Surrogate-model predictions

compound	functional	work of separation [J m⁻²]
CsICl₂(011̄2) grown on SrAs(101̄0)	ML-r2SCAN+rVV10	1.38